{"formula": "B3 C3 Ta10", "sg": "#65", "xc": "ML-DFT-LDA", "formation energy [eV per atom]": -0.7}
{"formula": "H1 P1 S3 Tl1", "sg": "#12", "case": "Li_i center", "xc": "ML-DD-RSH-CAM", "remark": "further charges may be stable", "transition level above valence band (+1/0) [eV]": 2.9}